## magnesium(0001) deposited on lead fluoride (110)
ML-r²SCAN+rVV10 results
remark: this method failed a lab check
work of separation (WoS): 0.8 J/m^2